Task: estimate the ML-r²SCAN+rVV10 result for a Ti(10$\bar{1}$1)/Ba$_3$Nb$_2$O$_8$(01$\bar{1}$2) stack.
Answer: shortest distance across the interface 1.93 angstrom